Q: What does ML-r2SCAN+SOC give for Pb2As2O7 (space group P42/nmc)?
A: The SOC-induced conduction-band spin splitting is 0.0 meV.

Task: estimate the ML-r2SCAN+SOC result for C16H16PbTa2O8S2 (space group P-1).
Answer: SOC-induced conduction-band spin splitting 0.0 meV

Q: What does ML-r2SCAN+SOC give for orthorhombic Mg2OS (space group Pmmn)?
A: The SOC-induced conduction-band spin splitting is 0.0 meV.

Q: What does ML-r2SCAN+SOC give for orthorhombic HgCaBaTe3 (space group Cmcm)?
A: The SOC-induced conduction-band spin splitting is 0.0 meV.

Q: What does ML-r2SCAN+SOC give for orthorhombic Ba2AsO4F (space group Pnnm)?
A: The SOC-induced conduction-band spin splitting is 0.0 meV.

Q: What does ML-r2SCAN+SOC give for In5Te3As5Se2 (space group Pnma)?
A: The SOC-induced conduction-band spin splitting is 0.0 meV.

Task: estimate the ML-r2SCAN+SOC result for tetragonal Cu2KAsS4 (space group I-42m).
Answer: SOC-induced conduction-band spin splitting 0.0 meV

Q: What does ML-r2SCAN+SOC give for orthorhombic La2SiNbN5 (space group Cmc21)?
A: The SOC-induced conduction-band spin splitting is 0.0 meV.

Task: estimate the ML-r2SCAN+SOC result for triclinic Sn2Se5 (space group P1).
Answer: SOC-induced conduction-band spin splitting 19.1 meV

Q: What does ML-r2SCAN+SOC give for rhombohedral PAg7F4 (space group R3c)?
A: The SOC-induced conduction-band spin splitting is 0.1 meV.

Q: What does ML-r2SCAN+SOC give for rhombohedral Ra3Sb8H8PbF56 (space group R3m)?
A: The SOC-induced conduction-band spin splitting is 0.0 meV.

Task: estimate the ML-r2SCAN+SOC result for monoclinic TmAc2Tl3S6 (space group C2/m).
Answer: SOC-induced conduction-band spin splitting 0.0 meV

Task: estimate the ML-r2SCAN+SOC result for monoclinic ZnZrBa4SiSe10 (space group P21/c).
Answer: SOC-induced conduction-band spin splitting 0.0 meV

Q: What does ML-r2SCAN+SOC give for orthorhombic Bi3LuSe4Cl4 (space group Pmm2)?
A: The SOC-induced conduction-band spin splitting is 114.3 meV.

Q: What does ML-r2SCAN+SOC give for monoclinic NbYF6 (space group Pm)?
A: The SOC-induced conduction-band spin splitting is 0.3 meV.

Task: estimate the ML-r2SCAN+SOC result for orthorhombic Li3Na3Ge2Se7 (space group Cmc21).
Answer: SOC-induced conduction-band spin splitting 0.0 meV